# Predictions of a model fitted to DFT for real and hypothetical materials (not calculations)

Task: estimate the ML-r2SCAN result for SiGe(110) with an Os overlayer.
Answer: interface energy 1.34 J/m²

Q: What does ML-r2SCAN give for YAs2 [Cmmm]?
A: The resistivity at 300 K is 34.8 μΩ cm.

Q: What does ML-r2SCAN give for K$_{3}$Zr$_{3}$O$_{12}$B$_{2}$ [P$\bar{6}$2m, No. 189]?
A: The mean lattice thermal conductivity with one isotope of each element at 300 K by the Boltzmann equation in r2SCAN is 2.07 W/(m K).

Q: What does an ML model of a dielectric-dependent hybrid with spin–orbit coupling give for β-Al1.5In0.5O3/β-AlIn0.5Ga0.5O3 on β-AlGaO3(010) (remark: this method failed a lab check)?
A: The electron barrier from the first layer into the second is -0.85 eV.